Neither calculated nor measured, every value below is a machine-learned model's estimate of what the named method would find. Some random noise has been added.

Modelling interstitial Co at the plane of contact between amorphous HfSiO4 and Si(001) (remark: an idealized interface; a learned potential made the glass) with surrogate r2SCAN, one finds that the best-site segregation energy (interface minus semiconductor interior) is about -0.3 eV.
For a system consisting of Pd5B2 (relaxed from COD 1525620) on Si(111) with one Se atom in place of a host Si atom at the interface (remark: an idealized interface), the surrogate r2SCAN interface segregation energy (referenced to the dopant inside the semiconductor, negative if the best interface site attracts it) is -1.6 eV.
The value we adopt for the surrogate r2SCAN best-site segregation energy of the amorphous Al2Ti2O7/Si(001) heterointerface hosting a single Ag interstitial (remark: an idealized interface; a learned potential made the glass) is -1.3 eV.
The value we adopt for the surrogate r2SCAN segregation energy (negative when the best interface site is more stable than a site inside the semiconductor) of one Zn atom in an interstitial position at the junction of Zr3Au and Si(110) (remark: an idealized interface) is -1.7 eV.
The short answer is that the surrogate r2SCAN dopant segregation energy (best interface site relative to the semiconductor interior, negative if the interface is preferred) for the Al interstitial in the interfacial region of Rh2Sn/Si(111) (remark: an idealized interface) is -3.0 eV.
Our surrogate r2SCAN estimate of the best-site segregation energy for interstitial Hf at the interface between Mo3Si and Si(111) (remark: an idealized interface) is -2.1 eV.
System: Sc at an interstitial site where La (fcc) meets SiGe(110) (remark: an idealized interface); functional: surrogate r2SCAN; segregation energy (minimum dopant energy over interface sites minus its energy within the semiconductor): -2.49 eV.
Within the surrogate r2SCAN approximation, the energy of segregation (dopant at the optimal interface site minus dopant in the semiconductor) for an extra Mn atom between lattice sites sitting between the Re film and the Ge(110) surface (remark: an idealized interface) takes the value -3.23 eV.
System: B at an interstitial site at the buried interface of Au3Cu (relaxed from COD 1510492)-covered Si(001) (remark: an idealized interface); functional: surrogate r2SCAN; segregation energy (final minus initial energy as the dopant leaves the semiconductor interior for the best interface site): -2.11 eV.
Based on surrogate r2SCAN, the minimum segregation energy (interface minus semiconductor interior, at the most favourable site) for one Ti atom in an interstitial position at the plane of contact between Sc2Pt (relaxed from COD 2106085) and Si(110) (remark: an idealized interface) is estimated at -1.5 eV.
